Learned estimates of DFT results (not simulated directly):

1. SrCa$_{2}$O$_{3}$ (No. 71): ML-DFT (r2SCAN) energy of the next conduction band above the lowest one 1.4 eV